Values estimated by a neural network (not calculations):

We ran ML-r2SCAN meta-GGA on orthorhombic HfAl2O5 (Pnma) (at 300 K) and found that its phonon thermal conductivity (κph) is 7 W m-1 K-1.
We ran ML-r2SCAN meta-GGA on orthorhombic Al4Cu9Ba (Cmc21) and found that its imaginary dielectric function ε2 (interband only) at 1.25 eV is 34.